Estimates from a network trained on simulations for materials that may not exist

At the ML-r2SCAN with HSE06 band edges level, Li_Sr in strontium zinc iridium oxide Sr3ZnIrO6 in C2/c (remark: further charges may be stable) shows a transition level above valence band (0/-1) of 0.53 eV.
According to ML-hybrid DFT (HSE06), N_S in Ag2BeGeS4 in I-4 (remark: further charges may be stable) has a transition level above valence band (0/-1) of 0.51 eV.